{"formula": "amorphous Hf38Si29Zr16Al17 oxynitride with 9% N", "xc": "ML-r2SCAN+rVV10", "remark": "a learned potential made the glass", "tensile modulus [GPa]": 125}
{"formula": "tetragonal Zn3In3As5S18", "sg": "I-4", "xc": "ML-HSE06 with spin-orbit coupling where it matters, averaged at 300 K, over all directions", "HSE06 mean hole effective mass mh* [m₀]": 2.81}
{"formula": "MgBiW2AuO10", "sg": "P21/c", "xc": "ML-HSE06", "remark": "without LO-TO splitting", "top zone-centre optical mode [1/cm]": 953}
{"formula": "Mg2Cu contact to GaSb(001)", "xc": "ML-r2SCAN with HSE06 band edges", "remark": "this method failed a lab check", "Schottky barrier Φn [eV]": 0.21}
{"formula": "C5H6AgNO3", "sg": "P21", "case": "(100) surface", "xc": "ML-r2SCAN+rVV10", "specific surface energy [J/m^2]": 0.24}
{"formula": "tetragonal CePaS4", "sg": "I41/amd", "xc": "ML-HSE06", "estimated VBM–CBM gap [eV]": 1.69}
{"formula": "monoclinic LaYZr2S6(10-1) surface", "sg": "P21/m", "xc": "ML-r2SCAN+rVV10", "specific surface energy [J/m^2]": 0.80}
{"formula": "tetragonal Pd4Rh3Al2(116) surface", "sg": "I4/mmm", "xc": "ML-r2SCAN", "work function [eV]": 4.85}